# Surrogate-model predictions for real and hypothetical materials

ML-r²SCAN+rVV10 run on CsKSrCl4 in I4mm, tetragonal finished: effective mass of holes = 3.9 m_0
ML-r2SCAN meta-GGA run on PbTeO3 in P21/c, monoclinic finished: effective mass of holes = 2.71 m_0